crystal & symmetry & system & functional & remark & charge-state transition level (0/+1) referenced to the VBM [eV] \\
\hline
Al2MgSe4 & R-3m & Er(Mg) defect & ML-r2SCAN+rVV10 with HSE06 band edges & further charges may be stable; 4f levels left out & 2.01 \\
La3O4Br & Cmcm & v(Br) defect & ML-HSE06 & further charges may be stable & 3.97 \\
Mo5Bi14O36 & C2 & Ag(i) defect & ML-DD-RSH-CAM & further charges may be stable & 3.39 \\
ScAgBaSe3 & P21/m & Gd(Ag) defect & ML-HSE06 & further charges may be stable; 4f levels left out & 1.40 \\
CsKNiC4N4 & C2/c & H(i) defect & ML-r2SCAN with HSE06 band edges & further charges may be stable & 2.41 \\
Ag10Si4O13 & P-1 & F on O's site & ML-DD-RSH-CAM & further charges may be stable & 2.40 \\
CaLaO4B & Ccc2 & Be(B) defect & ML-r2SCAN with HSE06 band edges & further charges may be stable & 0.92 \\
Li8N2S & I41md & Li(i) defect & ML-r2SCAN with HSE06 band edges & further charges may be stable & 3.04 \\
SrYF5 & C2/c & Ca on Y's site & ML-r2SCAN with HSE06 band edges & further charges may be stable & 1.06 \\
MoScKSeO8 & C2/c & O(i) defect & ML-HSE06 & further charges may be stable & 1.69 \\
Ga4BaO7 & Pmn21 & Mg(Ga) defect & ML-r2SCAN with HSE06 band edges & further charges may be stable & 0.60 \\
Mg2SnGeN4 & Pmn21 & Sb on Ge's site & ML-HSE06 & further charges may be stable & 2.68 \\
InAl3B4O12 & R32 & Mg(Al) defect & ML-r2SCAN with HSE06 band edges & further charges may be stable & 0.47 \\
Sb2Te3 & R-3m & W on Sb's site & ML-r2SCAN+rVV10 with HSE06 band edges & further charges may be stable & 0.23 \\
GeSe2 & Fdd2 & Sb(Ge) defect & ML-HSE06 & further charges may be stable & 1.29 \\
C15H13ClN2O2S & P-1 & Ta(O) defect & ML-DD-RSH-CAM & further charges may be stable & 2.17 \\
C28H16Cu2FeN12 & P-1 & O(N) defect & ML-HSE06 & further charges may be stable & 1.75 \\
MgHg3Se4 & P-43m & Se vacancy & ML-DD-RSH-CAM & further charges may be stable & 0.96 \\
SrWO4 & P4/nbm & Cu on O's site & ML-HSE06 & further charges may be stable & 3.38 \\
AlN & P63mc & Si on Al's site & ML-r2SCAN & further charges may be stable & 5.28 \\
Cd7HgTe8 & F-43m & Si(Cd) defect & ML-HSE06 & further charges may be stable & 1.08 \\
Pd5Sr6O15 & C2 & Cl(O) defect & ML-r2SCAN with HSE06 band edges & further charges may be stable & 1.34 \\
CaY2S4 & Pnma & Cl on S's site & ML-HSE06 & further charges may be stable & 2.52 \\
Zr2Ge3Te5Se7 & P-1 & I on Te's site & ML-HSE06 & further charges may be stable & 0.71 \\
MgS & F-43m & P on S's site & ML-HSE06 & further charges may be stable & 1.27 \\
C10H12La2O16 & P21/c & Cl(O) defect & ML-HSE06 & further charges may be stable & 3.05 \\
wurtz-stannite CdAg2GeS4 & - & Sb(Ge) defect & ML-HSE06 & further charges may be stable & 1.21 \\
SnBeO3 & Cmcm & O(i) defect & ML-DD-RSH-CAM & further charges may be stable & 2.26 \\
ZnMgO2 & R-3m & Gd(Zn) defect & ML-HSE06 & further charges may be stable; 4f levels left out & 4.50 \\
Be2Na4K2O5 & P42/mnm & Mg(Na) defect & ML-DD-RSH-CAM & further charges may be stable & 6.33 \\
WSeS & P-6m2 & Cl(Se) defect & ML-DD-RSH-CAM & further charges may be stable & 1.11 \\
K4ZnSb2 & R-3m & Sb on Zn's site & ML-HSE06 & further charges may be stable & 0.52 \\